ML estimates (not calculations)

Ca5Mn2VGaO10 (C2), at 300 K / ML-r2SCAN+U / lattice thermal conductivity without isotope scattering 4 W m⁻¹ K⁻¹
Ne2La9Sb12Au9 (I-43d), at 300 K / ML-r2SCAN+rVV10 / lattice thermal conductivity without isotope scattering 1.3 W m⁻¹ K⁻¹
Fr2Sc5Zn5Ag3Te15 (P-1), at 300 K / ML-r2SCAN+rVV10 / lattice thermal conductivity without isotope scattering 0.6 W m⁻¹ K⁻¹
Na2Sn3HgGe6Te4S12 (P21/m), at 300 K / ML-DFT-r2SCAN / lattice thermal conductivity without isotope scattering 0.5 W m⁻¹ K⁻¹
Be3SiB2 (I-42d) / ML-DFT-r2SCAN / r2SCAN-BTE orientationally averaged lattice thermal conductivity at 300 K in the isotopically pure limit 37 W m⁻¹ K⁻¹
GaSbO4 (Pnc2), at 300 K / ML-DFT-r2SCAN / lattice thermal conductivity without isotope scattering 16 W m⁻¹ K⁻¹
HgCdPF (P4/nmm) / ML-DFT-r2SCAN / r2SCAN-BTE orientationally averaged lattice thermal conductivity at 300 K in the isotopically pure limit 1.4 W m⁻¹ K⁻¹
YNiW2O8 (P1), at 300 K / ML-r2SCAN+U / lattice thermal conductivity without isotope scattering 3 W m⁻¹ K⁻¹
CsScO2 (R-3m), at 300 K / ML-DFT-r2SCAN / lattice thermal conductivity without isotope scattering 6 W m⁻¹ K⁻¹
strontium gallate (Cc), at 300 K / ML-DFT-r2SCAN / lattice thermal conductivity without isotope scattering 2.0 W m⁻¹ K⁻¹
Rb2K5O2I3 (I4/mmm), at 300 K / ML-DFT-r2SCAN / lattice thermal conductivity without isotope scattering 0.6 W m⁻¹ K⁻¹
K2AgP (Im-3) / ML-r2SCAN+rVV10 / r2SCAN-BTE orientationally averaged lattice thermal conductivity at 300 K in the isotopically pure limit 1.6 W m⁻¹ K⁻¹
K2CaHgSbAs (P4/n), at 300 K / ML-DFT-r2SCAN / lattice thermal conductivity without isotope scattering 0.7 W m⁻¹ K⁻¹
nickel gallium sulfide (P-3m1), at 300 K / ML-r2SCAN+rVV10 / lattice thermal conductivity without isotope scattering 19 W m⁻¹ K⁻¹
MnZn2Ga2P4 (R3m), temperature: 300 / ML-DFT-r2SCAN / r2SCAN-BTE orientationally averaged lattice thermal conductivity at 300 K in the isotopically pure limit 9 W m⁻¹ K⁻¹
LiLuSc4O8 (I-42d) / ML-DFT-r2SCAN / r2SCAN-BTE orientationally averaged lattice thermal conductivity at 300 K in the isotopically pure limit 8 W m⁻¹ K⁻¹